At the ML-r²SCAN+rVV10 shifted to the HSE06 gap level, C4H6ZnN8 [#14] shows an absorption threshold for vertical transitions at α = 1 μm⁻¹ of 5.89 eV.

At the ML-r2SCAN level, matlockite-type NdOCl (300 K) shows a volumetric specific heat at constant volume of 1.95 MJ/(m³ K).

According to ML-r2SCAN, Li4RhIrO6 [#5] has a D_calc of 6.27 g/cm^3.

According to ML-r²SCAN+rVV10, Rb2ZrTi2VRuSe11 [#62] has a magnetization M of 0.001 μ_B/atom.